Estimates from a network trained on simulations (not first-principles results).

formula, symmetry, functional, result
Cs2Pt3US6, Fmmm, ML-r2SCAN+rVV10 shifted to the HSE06 gap, long-wavelength Δn 0.224
Zn7In4Ag36Sb, P4/mmm, ML-r²SCAN, absorption cross section per unit volume of a small sphere in water from 700 to 1350 nm 1.56 μm²/μm³